- 1L-WSe2 with an a-Ge0.7Ti0.3O2 overlayer: ML-r2SCAN with hybrid band edges (remark: a learned potential made the glass; this method failed a lab check) CBO (Ge0.7Ti0.3O2 − WSe2) 0.27 eV
- GaAs with an a-Ta2Zr2O9 overlayer: ML-r2SCAN with hybrid band edges (remark: a learned potential made the glass; this method failed a lab check) CBO (Ta2Zr2O9 − GaAs) 1.35 eV
- 4H-SiC with an a-Ti0.8Ge0.2O1.54N0.17 overlayer: ML-r2SCAN with hybrid band edges (remark: a learned potential made the glass; this method failed a lab check) CBO (Ti0.8Ge0.2O1.54N0.17 − 4H-SiC) -0.31 eV
- SiGe with an a-Si0.7Hf0.3O2 overlayer: ML-r2SCAN with hybrid band edges (remark: a learned potential made the glass; this method failed a lab check) CBO (Si0.7Hf0.3O2 − SiGe) 3.07 eV
- amorphous Hf0.7Ti0.3O2 on 4H-SiC: ML-r2SCAN with hybrid band edges (remark: a learned potential made the glass; this method failed a lab check) CBO (Hf0.7Ti0.3O2 − 4H-SiC) 0.25 eV
- 4H-SiC with an a-Al0.7Nb0.3O1.8 overlayer: ML-r2SCAN with hybrid band edges (remark: a learned potential made the glass; this method failed a lab check) CBO (Al0.7Nb0.3O1.8 − 4H-SiC) 0.26 eV
- 4H-SiC with an a-In0.9Sn0.1O1.55 overlayer: ML-r2SCAN with hybrid band edges (remark: a learned potential made the glass; this method failed a lab check) CBO (In0.9Sn0.1O1.55 − 4H-SiC) -1.85 eV
- Ge with an a-Dy0.8Nd0.2O1.5 overlayer: ML-r2SCAN with hybrid band edges (remark: a learned potential made the glass; this method failed a lab check; 4f levels left out) CBO (Dy0.8Nd0.2O1.5 − Ge) 2.45 eV
- Ge with an a-ErLaO3 overlayer: ML-r2SCAN with hybrid band edges (remark: a learned potential made the glass; this method failed a lab check; 4f levels left out) CBO (ErLaO3 − Ge) 2.69 eV
- 1L-WS2 with an a-AlO1.09N0.27 overlayer: ML-r2SCAN with hybrid band edges (remark: a learned potential made the glass; this method failed a lab check) CBO (Al1O1.09N0.27 − WS2) 1.63 eV
- GaN with an a-YO1.29N0.14 overlayer: ML-r2SCAN with hybrid band edges (remark: a learned potential made the glass; this method failed a lab check) CBO (Y1O1.29N0.14 − GaN) 1.22 eV
- 1L-MoS2 with an a-Ta0.6Dy0.4O2.1 overlayer: ML-r2SCAN with hybrid band edges (remark: a learned potential made the glass; this method failed a lab check; 4f levels left out) CBO (Ta0.6Dy0.4O2.1 − MoS2) 1.98 eV
- 4H-SiC with an a-Ta2O5 overlayer: ML-r2SCAN with hybrid band edges (remark: a learned potential made the glass; this method failed a lab check) CBO (Ta2O5 − 4H-SiC) 0.35 eV
- 1L-WSe2 with an a-Hf0.8Ge0.2O2 overlayer: ML-r2SCAN with hybrid band edges (remark: a learned potential made the glass; this method failed a lab check) CBO (Hf0.8Ge0.2O2 − WSe2) 1.23 eV
- GaN with an a-Zr0.6Ge0.4O2 overlayer: ML-r2SCAN with hybrid band edges (remark: a learned potential made the glass; this method failed a lab check) CBO (Zr0.6Ge0.4O2 − GaN) 1.58 eV
- 1L-MoSe2 with an a-SiO1.45N0.36 overlayer: ML-r2SCAN with hybrid band edges (remark: a learned potential made the glass; this method failed a lab check) CBO (Si1O1.45N0.36 − MoSe2) 2.40 eV
- 4H-SiC with an a-Ba0.6Zr0.4O1.02N0.25 overlayer: ML-r2SCAN with hybrid band edges (remark: a learned potential made the glass; this method failed a lab check) CBO (Ba0.6Zr0.4O1.02N0.25 − 4H-SiC) 0.00 eV
- amorphous Nd0.9Si0.1O1.55 on monolayer MoS2: ML-r2SCAN with hybrid band edges (remark: a learned potential made the glass; this method failed a lab check; 4f levels left out) CBO (Nd0.9Si0.1O1.55 − MoS2) 3.57 eV
- amorphous Se0.8Al0.2O1.9 on GaN: ML-r2SCAN with hybrid band edges (remark: a learned potential made the glass; this method failed a lab check) CBO (Se0.8Al0.2O1.9 − GaN) 2.11 eV
- amorphous Lu0.7Hf0.3O1.2N0.3 on monolayer MoS2: ML-r2SCAN with hybrid band edges (remark: a learned potential made the glass; this method failed a lab check) CBO (Lu0.7Hf0.3O1.2N0.3 − MoS2) 2.80 eV
- SiGe with an a-Ti0.6Be0.4O1.6 overlayer: ML-r2SCAN with hybrid band edges, after melting in r2SCAN (remark: this method failed a lab check) CBO (Ti0.6Be0.4O1.6 − SiGe) 0.73 eV
- 4H-SiC with an a-Y0.9Sc0.1O1.09N0.27 overlayer: ML-r2SCAN with hybrid band edges (remark: a learned potential made the glass; this method failed a lab check) CBO (Y0.9Sc0.1O1.09N0.27 − 4H-SiC) -0.17 eV
- amorphous Si2Y2O7 on GaN: ML-r2SCAN with hybrid band edges (remark: a learned potential made the glass; this method failed a lab check) CBO (Si2Y2O7 − GaN) 2.76 eV
- InGaP2 with an a-Ti0.7Hf0.3O1.71N0.19 overlayer: ML-r2SCAN with hybrid band edges (remark: a learned potential made the glass; this method failed a lab check) CBO (Ti0.7Hf0.3O1.71N0.19 − InGaP2) 0.67 eV